ML estimates for real and hypothetical materials (not first-principles results):

ML-r2SCAN+rVV10 predicts that a triclinic HfZrO4(001) [baddeleyite (001)]/cubic SiGe(110) stack (remark: this method failed a lab check) has an interface separation energy of 1.49 J m-2.
ML-r2SCAN+rVV10 gives LiLaTaTlO6 (P21, no. 4) an isotope-pure κph at room temperature, averaged over directions (BTE, r2SCAN) of 2.12 W m⁻¹ K⁻¹.
ML-r2SCAN gives KSrBi2 (C2/m, no. 12) a predicted energy band gap of 0.00 eV.
ML-r2SCAN gives a (011)-oriented surface of NiCu5Al2 (Pbam, no. 55) a work function of 4.50 eV.
ML-r2SCAN+rVV10 gives a-Se0.33In0.27Si0.25S0.15 (remark: a learned potential made the glass) a Young's modulus (Y) of 31.9 GPa.
ML-r2SCAN+rVV10 predicts that a-Si0.52B0.45Zn0.03O1.75 (remark: a learned potential made the glass) has a formation energy per atom of -2.77 eV per atom.
ML-r2SCAN gives the (10-1) surface of PbInO(AsO4) (C2/c) (from the bulk band edges) an ionization potential (IP) of 6.97 eV.
ML-r2SCAN predicts that a ScSi contact on H-terminated diamond(001) has an interfacial energy per unit area (γ_int) of 1.64 J m-2.
ML-r2SCAN gives CaYS2 (P4/mmm, no. 123) a shear modulus μ of 54 GPa.
ML-HSE06 predicts that a P_i center in ZnAl2SnP4 (I-42m, no. 121) (remark: further charges may be stable) has a (0/-) level relative to the valence band maximum of 1.40 eV.
ML-r2SCAN gives Sc11Bi7Te4Se2 (Immm, no. 71) a room-temperature resistivity of 47 micro-ohm cm.
ML-r2SCAN+rVV10 predicts that the Co(0001)–monolayer MoSi2N4 interface has an unrelaxed separation energy per unit area of 0.46 J m-2.